* LaIr2/SiGe(110) interface: ML-r2SCAN with HSE06 band edges (remark: this method failed a lab check) Schottky barrier to the conduction band 0.7 eV
* ErPt2 on O-terminated diamond(111): ML-r2SCAN with HSE06 band edges (remark: this method failed a lab check; 4f levels left out) Schottky barrier to the conduction band 4.5 eV
* ZrCr2/Ga2AsSb(001) interface: ML-r2SCAN with HSE06 band edges (remark: this method failed a lab check) Schottky barrier to the conduction band 0.1 eV
* Zr2Co on 3C-SiC(110): ML-r2SCAN with HSE06 band edges (remark: this method failed a lab check) Schottky barrier to the conduction band 0.5 eV